Output of a DFT surrogate for possibly hypothetical materials (not calculations).

Calculations on SrMn13 in Fm-3c, No. 226 with ML-r2SCAN yield a resistivity at 300 K of 97 μΩ cm. Calculations on Co4RhS8 in C2/m, No. 12 with ML-PBEsol+SOC yield a resistivity at 300 K of 122 μΩ cm. Calculations on CaPt4Zn8 in Pm-3m, No. 221 with ML-r2SCAN yield a resistivity at 300 K of 13.9 μΩ cm. Calculations on Sr2PdAl2 in C2/c, No. 15 with ML-r2SCAN yield a resistivity at 300 K of 53 μΩ cm. With ML-r2SCAN, we obtain for SrNi2Al9 in P6/mmm, No. 191 a resistivity at 300 K of 20.1 μΩ cm. Calculations on DyPd2Mg2 in I4/mmm with ML-r2SCAN yield a resistivity at 300 K of 11.7 μΩ cm. Calculations on CrNi3Si2 in P-62m, No. 189 with ML-r2SCAN yield a resistivity at 300 K of 61 μΩ cm. Calculations on YCuSn2Rh in P1, No. 1 with ML-r2SCAN yield a resistivity at 300 K of 28.6 μΩ cm.